Properties predicted by machine learning (not first-principles results).

Q: What does ML-HSE give for a F dopant on an O site (FO) in Sc2WO6 [Pmn2_1, No. 31] (remark: further charges may be stable)?
A: The E(+/0) - E_VBM is 3.7 eV.

Task: estimate the ML-HSE06 with spin–orbit coupling result for Si0.78125Ge0.21875/Ge0.875Sn0.125 on Si0.5Ge0.5(001) (remark: this method failed a lab check).
Answer: band offset VBM(Si0.78125Ge0.21875) − VBM(Ge0.875Sn0.125) -0.9 eV

Q: What does ML-r2SCAN+rVV10 give for Th3In2N2 (601) [C2/m, No. 12]?
A: The work function φ is 3.3 eV.

Q: What does ML-r2SCAN+rVV10 with HSE06 band edges give for the LiF(001)/Nb(110) interface?
A: The Ec − EF at the interface is 5.1 eV.

Task: estimate the ML-r²SCAN result for the (01-12) surface of Na2Nb2Se3S [P3m1].
Answer: VBM depth below vacuum 3.8 eV

Q: What does ML-GGA-PBEsol give for Ta14Se5 (101) [Pnma, No. 62]?
A: The surface energy per unit area is 1.5 J m-2.

Task: estimate the ML-r2SCAN+rVV10 with HSE06 band edges result for the ScN(001)/CuPd(110) interface.
Answer: Ec − EF at the interface 0.1 eV

Task: estimate the ML-HSE result for Rb2PbZnF6 [Fm-3m, No. 225].
Answer: estimated bandgap 5.6 eV

Task: estimate the ML-r2SCAN+rVV10 result for Cs4Sc6NbSb4S24 [P-1, No. 2].
Answer: G-modulus 12 GPa

Task: estimate the ML model of a dielectric-dependent hybrid with spin–orbit coupling result for the interface of PbSnxTi1−xO3 (x = 0.5) with BaxCa1−xSnO3 (x = 0.5), (001) orientation, at the in-plane lattice constant of La0.5Bi0.5Al0.25In0.75O3 (remark: this method failed a lab check).
Answer: band offset VBM(PbSn0.5Ti0.5O3) − VBM(Ba0.5Ca0.5SnO3) 1.4 eV

Task: estimate the ML-HSE06 with spin–orbit coupling result for the interface of Si0.78125Ge0.125Sn0.09375 with As0.25Ge0.6875Al0.0625, (110) orientation, at the in-plane lattice constant of Ge (remark: this method failed a lab check).
Answer: band offset VBM(Si0.78125Ge0.125Sn0.09375) − VBM(As0.25Ge0.6875Al0.0625) -0.1 eV

Q: What does ML-r²SCAN give for amorphous Si47Al28Ti23Zr2 oxide (remark: a learned potential made the glass)?
A: The static relative permittivity is 7.3.